Surrogate-model predictions

ML-DFT-HSE06 gives a complex of substitutional fluorine and substitutional tin in cubic carbon (Fd-3m, no. 227) an E_bind (> 0 is attractive) for F_{C}[-] + Sn_{C}[0] ⇌ (F_{C}-Sn_{C})[-] of 4.83 eV.

ML-DFT-HSE06 predicts that a complex of a substitutional hafnium impurity at the aluminum site and a substitutional sodium impurity at the aluminum site in wurtzite aluminum nitride has an E_bind (> 0 is attractive) for Hf_{Al}[+] + Na_{Al}[-] ⇌ (Hf_{Al}-Na_{Al})[0] of 0.8 eV.